Crystal & Symmetry & Case & Functional & Remark & Result \\
\hline
yttrium orthovanadate & I4$_1$/a & cadmium substitutional on yttrium & an ML model of the study of a defect (r2SCAN, against HSE06's band edges) & further charges may be stable & mid-gap defect formation energy in the most favourable chemical-potential limit 0.87 eV \\
ZnF$_2$(110)/orthorhombic CsPbBr$_3$(010) heterojunction & - & - & ML-r2SCAN+rVV10 with HSE06 band edges & - & VBO (ZnF$_2$ − CsPbBr$_3$) -3.81 eV \\
GaAl$_2$N$_3$ & Cc & titanium substitutional on gallium & ML-DFT-HSE06 & further charges may be stable & (-1/0) CTL above the VBM 4.46 eV \\
Zn(NH3)GeO3 & Pna21 & - & ML-r2SCAN+rVV10 & without LO-TO splitting & highest-frequency Γ mode without LO–TO splitting 3450 cm-1 \\